Output of a DFT surrogate for real and hypothetical materials (not first-principles results).

monoclinic Ba₂DyBiO₆ (space group C2/m), evaluated at temperature T = 300 K by ML-r2SCAN -> isotopically pure lattice thermal conductivity 1.7 W/(m K)
orthorhombic SmPS (space group Pnma), P monovacancy (V(P)) by ML-DD-RSH-CAM (remark: further charges may be stable; 4f levels left out) -> transition level above valence band (0/-1) 0.4 eV
Hf2Nb4Ga3C3 (space group C2/c) by ML-r2SCAN -> formation energy -0.7 eV/atom
rhombohedral V₃Rh₃Al₂ (space group R3m) by ML-r2SCAN -> formation energy -0.7 eV/atom
tetragonal ordered Mg₀.₅Cd₀.₅Se (space group I4̄2d), Se-on-Cd antisite defect (Se(Cd)) by ML-r²SCAN+rVV10 with HSE06 band edges (remark: further charges may be stable) -> transition level above valence band (+1/0) 0.7 eV
monoclinic Sn(TeO₃)₂ (space group P2₁/c) by ML-r²SCAN+rVV10 -> predicted band gap 4.1 eV
trigonal CsAl₃O₅ (space group P3₁21) by ML-r2SCAN -> bulk modulus 89 GPa
tetragonal ordered V₄In₀.₅Ga₀.₅AuN₂ (space group I4/mmm), (0 0 1)-oriented surface by ML-r2SCAN -> work function 4.4 eV
triclinic B₂₁H₁₃ClO (space group P1̄) by ML-HSE06 -> predicted band gap 3.7 eV
trigonal UO₃ (space group P3̄m1), U-on-O antisite defect (U(O)), in the growth regime where the defect forms most readily by ML-r²SCAN with HSE06 band edges (remark: further charges may be stable) -> formation energy with Fermi level in mid gap 3.3 eV
monoclinic CsDyCoO₄ (space group P2₁/m) by ML-HSE06 (remark: 4f levels left out) -> predicted band gap 3.0 eV
amorphous aluminum silicon oxynitride (Al₀.₆₄Si₀.₃₆O₁.₅₃₃N₀.₀₉₈) by ML-r2SCAN (remark: a learned potential made the glass) -> formation energy -2.9 eV/atom
Si₁₋ₓGeₓ (x = 0.8125)–MgS heterointerface, pseudomorphic on GaAs₀.₆₂₅P₀.₃₇₅(001) by ML-HSE06 + spin-orbit coupling (remark: this method failed a lab check) -> hole barrier from the first layer into the second 2.5 eV
hexagonal Hf₂S (space group P6₃/mmc), (202̄1)-oriented surface by ML-r²SCAN+rVV10 -> surface energy 2.0 J/m2
cubic ordered Y₄Si₁.₅Ge₁.₅ (space group I4̄3d), (1 0 0)-oriented surface by ML-r2SCAN -> surface energy 1.3 J/m2
orthorhombic AgScSe₂ (space group P2₁2₁2₁) by ML-r²SCANh (remark: without LO-TO splitting) -> highest zone-center phonon 271 cm-1
a-Se₀.₄₇S₀.₄₃Ge₀.₁ by ML-HSE06 (remark: a learned potential made the glass) -> predicted gap without tail states 2.7 eV
rhombohedral RbLuS₂(101̄4) contacted by orthorhombic Pd₃B(010) by ML-r²SCAN+rVV10 with HSE06 band edges (remark: this method failed a lab check) -> electron barrier 1.2 eV
bilayer AgSbO2 by ML-r²SCAN+rVV10 (remark: this method failed a lab check) -> work of separation 0.41 J/m²
SiGe₃/a-Al₀.₆Pr₀.₄O₁.₅ interface by ML-r²SCAN with hybrid band edges (remark: a learned potential made the glass; this method failed a lab check; 4f levels left out) -> electron barrier 2.6 eV
amorphous Hf49Ti42Cu9 oxide by ML-r²SCAN with HSE06's shift (remark: a learned potential made the glass; this method failed a lab check) -> predicted Tauc gap 4.0 eV
amorphous Ta56Cu44 oxide by ML-r²SCAN with HSE06's shift (remark: a learned potential made the glass; this method failed a lab check) -> predicted Tauc gap 4.2 eV
rhombohedral AgSc₃S₆ (space group R3̄m) by ML-r2SCAN -> shear modulus 17 GPa
PtBi₂/AlGaN₂(0001̄) interface by ML-r²SCAN with HSE06 band edges (remark: this method failed a lab check) -> electron barrier 2.8 eV
LuSi on ZnS(001) by ML-r²SCAN with HSE06 band edges (remark: this method failed a lab check) -> electron barrier 0.9 eV
trigonal Ca₂Fe₆O₁₁ (space group P31c) by ML-r²SCAN+U -> bulk modulus 136 GPa
orthorhombic FrLiLa₂O₄ (space group Cmcm) by ML-r2SCAN -> mean lattice thermal conductivity with one isotope of each element at 300 K by the Boltzmann equation in r2SCAN 2.5 W/(m K)
a-Ga₀.₄₅Te₀.₄₁Se₀.₁₄ by ML-r²SCAN+D3 (remark: a learned potential made the glass) -> formation energy -0.4 eV/atom
cubic HfGa₃PtS (space group F4̄3m) by ML-r2SCAN -> plasma frequency 3.3 eV
Li3Cu2Sb2 (space group P-4m2) by ML-r2SCAN -> plasma frequency 4.7 eV
In0.75Ga0.25P/GaAs0.25Sb0.75 on InP(001) by ML-HSE06 + spin-orbit coupling (remark: this method failed a lab check) -> electron barrier from the first layer into the second 0.3 eV
PbZrₓTi₁₋ₓO₃ (x = 0.25)–KNbO₃ heterointerface, pseudomorphic on BaTiO₃(001) by an ML model of a dielectric-dependent hybrid + spin-orbit coupling (remark: this method failed a lab check) -> electron barrier from the first layer into the second -0.4 eV